ML-DFT-r2SCAN predicts that Y3MgRhPt2Ca2 in Amm2 has a Debye temperature of 228 K.
ML-DFT-r2SCAN gives κ-Hf9W4Ni a Debye temperature of 251 K.
ML-DFT-r2SCAN predicts that Ba2SrCu2 in Cmmm has a Debye temperature of 143 K.
ML-DFT-r2SCAN gives U4Al11C8 in C2/c a Debye temperature of 500 K.
ML-DFT-r2SCAN gives Dy2Pd12P7 in Pm a Debye temperature of 290 K.
ML-r2SCAN+U predicts that NaCoO2 in C2/m has a Debye temperature of 690 K.
ML-DFT-r2SCAN predicts that SrCu(CO3)F2 in P21/c has a Debye temperature of 410 K.
ML-DFT-r2SCAN predicts that MgSc3Zr2N6 in C2/m has a Debye temperature of 829 K.
ML-r2SCAN+rVV10 gives Ga3Te9Au6S4 in C2/m a Debye temperature of 138 K.
ML-DFT-r2SCAN predicts that RbZn2(BO3)Cl2 in R32 has a Debye temperature of 261 K.
ML-r2SCAN+rVV10 gives C17H19NO2S in Cc a Debye temperature of 293 K.
ML-DFT-r2SCAN predicts that PaRh2In2 in Pmmn has a Debye temperature of 210 K.
ML-DFT-r2SCAN predicts that AgCdGaTe3 in C2221 has a Debye temperature of 175 K.
ML-r2SCAN+U gives B2MoF6 in P21/c a Debye temperature of 230 K.
ML-DFT-r2SCAN gives Ta5Na4As4 in I4/m a Debye temperature of 249 K.
ML-DFT-r2SCAN predicts that Sr3CaMn2O5S2 in I-4m2 has a Debye temperature of 394 K.
ML-DFT-r2SCAN predicts that Ba3Pd4Zn2 in C2/m has a Debye temperature of 181 K.
ML-r2SCAN+rVV10 predicts that Ta2Te3Pd in P-6m2 has a Debye temperature of 197 K.
ML-DFT-r2SCAN gives BaPt6Te2 in P4mm a Debye temperature of 185 K.
ML-r2SCAN+rVV10 gives C10H10NiO8S2 in C2/c a Debye temperature of 352 K.
ML-DFT-r2SCAN predicts that Ca3Ga2Ge2 in Immm has a Debye temperature of 358 K.
ML-DFT-r2SCAN predicts that LuMnCoGe2 in I-4m2 has a Debye temperature of 355 K.
ML-DFT-r2SCAN gives Ta2Mn3Ag in P63/mmc a Debye temperature of 361 K.
ML-DFT-r2SCAN predicts that CrNi5Al4 in P4/mmm has a Debye temperature of 503 K.
ML-DFT-r2SCAN predicts that MgTi3Ag in Pm-3m has a Debye temperature of 393 K.
ML-DFT-r2SCAN predicts that MgRh3Ge2 in P6/mmm has a Debye temperature of 391 K.
ML-r2SCAN+rVV10 gives Cu2MoO4(TeO3) in P21/c a Debye temperature of 331 K.
ML-DFT-r2SCAN predicts that Zr4Cu3Zn in Pmm2 has a Debye temperature of 266 K.
ML-DFT-r2SCAN predicts that Sc2IrSn3 in R-3m has a Debye temperature of 250 K.
ML-DFT-r2SCAN predicts that Ba2Zr6BSb in R-3m has a Debye temperature of 254 K.
ML-DFT-r2SCAN predicts that Y2AlGe in Amm2 has a Debye temperature of 391 K.
ML-DFT-r2SCAN gives Be3Ni3Ge2Pt8 in Pm a Debye temperature of 314 K.